Estimates, from a fitted model

For each compound: ML-estimated electron affinity [eV]; ML-estimated formation enthalpy [eV/at.]; ML-estimated bulk modulus [GPa]; ML-estimated highest zone-center phonon frequency [cm⁻¹]
BeH₆O₄, 1.72 -1.43 31 3809
Na2GeTe4, 3.97 -0.51 17 255
Sr3In3AsP4, 3.25 -0.86 53 315
H₈O₁₀, 3.38 -0.37 11 3089
Li₃Sb₂Br₃Cl₁₀, 4.93 -1.20 12 391
Al₂InAsP₂, 4.02 -0.56 77 432
In4As3P, 4.59 -0.31 61 303
TlP (thallium phosphide), 4.00 0.00 55 297
MoO₂.₅₅N₀.₄₅, 5.41 -1.68 43 1147
cesium potassium phosphide CsK₂P, 0.87 -0.40 18 164
AgSnSbTe₃, 4.23 -0.18 37 157
CdHg4C6Cl6Br4N6, 3.31 -0.14 12 1755
BrCl (bromine chloride) (Cmc2₁), 4.28 -0.11 7.3 416
rubidium copper sulfide Rb₁.₈Cu₀.₂S, 0.68 -1.14 20 261
IF (iodine(I) fluoride), 4.66 -0.87 12 415
SnH₅CN₂Cl₃, 3.41 -0.49 11 3040
Pa3̄ OsS₁.₉₁Se₀.₀₄, 4.92 -0.51 220 483
B2Se3, 3.48 -0.23 18 903
AgSmBi4Se8, 4.59 -0.59 46 187
cesium rubidium bromide Cs₀.₅Rb₀.₅Br (Fm3̄m), 0.61 -2.06 14 91.6
sodium gallium antimonide Na₉GaSb₄, 2.46 -0.50 23 235
zirconium tungsten nitride Zr₃WN₆, 3.40 -1.33 220 865
Ir0.67Te1.85S0.15, 4.31 -0.32 90 261
NaBr₀.₅Cl₀.₅, 0.87 -2.00 23 174